Surrogate-model predictions for materials that may not exist.

magnesium silicon oxynitride glass (Mg$_{0.51}$Si$_{0.49}$O$_{0.699}$N$_{0.527}$) was studied in ML-r2SCAN with HSE06's shift (remark: a learned potential made the glass; this method failed a lab check), where its predicted Tauc gap equals 4.66 eV.
Zn$_{0.73}$Al$_{0.24}$Nb$_{0.03}$O$_{1.17}$ glass was studied in ML-r2SCAN with HSE06's shift (remark: a learned potential made the glass; this method failed a lab check), where its predicted Tauc gap equals 2.95 eV.
Within ML-r2SCAN with HSE06's shift, aluminum magnesium oxynitride glass (Al$_{0.53}$Mg$_{0.47}$O$_{0.506}$N$_{0.506}$) (remark: a learned potential made the glass; this method failed a lab check) is found to have a predicted Tauc gap of 3.49 eV.
aluminum silicon boron zirconium oxynitride glass (Al$_{0.34}$Si$_{0.27}$B$_{0.25}$Zr$_{0.14}$O$_{1.137}$N$_{0.379}$) was studied in ML-r2SCAN with HSE06's shift (remark: a learned potential made the glass; this method failed a lab check), where its predicted Tauc gap equals 4.41 eV.
Within ML-r2SCAN with HSE06's shift, amorphous Ge40Ga15Zr17As28 (remark: a learned potential made the glass; this method failed a lab check) is found to have a predicted Tauc gap of 1.23 eV.
melt-quenched amorphous 69.3SnO2-11.7In2O3-19WO3 (mol%) was studied in ML-r2SCAN with HSE06's shift (remark: a learned potential made the glass; this method failed a lab check), where its predicted Tauc gap equals 3.13 eV.
amorphous Si78Y15Zr7 oxynitride with 19% N was studied in ML-r2SCAN with HSE06's shift (remark: a learned potential made the glass; this method failed a lab check), where its predicted Tauc gap equals 4.83 eV.
Se$_{0.73}$S$_{0.16}$Al$_{0.11}$ glass was studied in ML-r2SCAN with HSE06's shift (remark: a learned potential made the glass; this method failed a lab check), where its predicted Tauc gap equals 1.44 eV.
Nb$_{0.38}$Se$_{0.33}$Ga$_{0.29}$ glass was studied in ML-r2SCAN with HSE06's shift (remark: a learned potential made the glass; this method failed a lab check), where its predicted Tauc gap equals 2.07 eV.
Within ML-r2SCAN with HSE06's shift, S$_{0.41}$Ge$_{0.24}$In$_{0.21}$Se$_{0.14}$ glass (remark: a learned potential made the glass; this method failed a lab check) is found to have a predicted Tauc gap of 1.10 eV.
Within ML-r2SCAN with HSE06's shift, amorphous Ga35Si6Te59 (remark: a learned potential made the glass; this method failed a lab check) is found to have a predicted Tauc gap of 1.01 eV.
Within ML-r2SCAN with HSE06's shift, amorphous Hf58Ta42 oxide (remark: a learned potential made the glass; this method failed a lab check) is found to have a predicted Tauc gap of 4.87 eV.